crystal & theory & remark & n-SBH [eV] \\
\hline
Ga₂AsSb (001) with a Hf₂Ga overlayer & ML-r2SCAN with HSE06 band edges & this method failed a lab check & 0.06 \\
AlN (000-1) with a LaPd₃ overlayer & ML-r2SCAN with HSE06 band edges & this method failed a lab check & 3.31 \\
SiGe (100) with a Ni₃Si overlayer & ML-r2SCAN with HSE06 band edges & this method failed a lab check & 0.70 \\
InGaAs₂ (001) with a NbB overlayer & ML-r2SCAN with HSE06 band edges & this method failed a lab check & -0.01 \\
GaAs (100) with a PdSb overlayer & ML-r2SCAN with HSE06 band edges & this method failed a lab check & 0.75 \\
Ag3Sb on Si(110) & ML-r2SCAN with HSE06 band edges & this method failed a lab check & 0.67 \\
VSi2 on GaN(10-10) & ML-r2SCAN with HSE06 band edges & this method failed a lab check & 0.66 \\
NbRh3 on Ge(110) & ML-r2SCAN with HSE06 band edges & this method failed a lab check & 0.58 \\
PdSb2 on 3C-SiC(110) & ML-r2SCAN with HSE06 band edges & this method failed a lab check & 0.65 \\
ZnO (10-10) with a CrP₂ overlayer & ML-r2SCAN with HSE06 band edges & this method failed a lab check & 0.04 \\
AlP (110) with an YCu₅ overlayer & ML-r2SCAN with HSE06 band edges & this method failed a lab check & 0.55 \\
ScNi2Ga on Ga2AsSb(001) & ML-r2SCAN with HSE06 band edges & this method failed a lab check & -0.14 \\
β-Ga₂O₃ (100) with a Ru₂Si overlayer & ML-r2SCAN with HSE06 band edges & this method failed a lab check & 0.42 \\
Ta2C on Si(111), with segregated Pt & ML-r2SCAN with HSE06 band edges & this method failed a lab check & 0.53 \\
c-BN (001) with a PtPb₄ overlayer & ML-r2SCAN with HSE06 band edges & this method failed a lab check & 3.07 \\
4H-SiC (000-1) with a Rh₂Sb overlayer & ML-r2SCAN with HSE06 band edges & this method failed a lab check & 1.17 \\
F-terminated diamond (110) with a Zr₂Rh overlayer & ML-r2SCAN with HSE06 band edges & this method failed a lab check & 0.77 \\
SiGe (100) with a Pd₃Sn overlayer & ML-r2SCAN with HSE06 band edges & this method failed a lab check & 0.73 \\
AlAs (001) with an ErPt₂ overlayer & ML-r2SCAN with HSE06 band edges & this method failed a lab check; 4f levels left out & 0.68 \\
WSi2 on diamond(001) & ML-r2SCAN with HSE06 band edges & this method failed a lab check & 4.49 \\
Si (110) with an AuCu overlayer & ML-r2SCAN with HSE06 band edges & this method failed a lab check & 0.66 \\
InGaAs₂ (001) with a Hf₂Ga₃ overlayer & ML-r2SCAN with HSE06 band edges & this method failed a lab check & -0.09 \\
Pt2Sn3 on AlSb(001) & ML-r2SCAN with HSE06 band edges & this method failed a lab check & 0.96 \\
AlGaN₂ (10-10) with a Co overlayer & ML-r2SCAN with HSE06 band edges & this method failed a lab check & 2.08 \\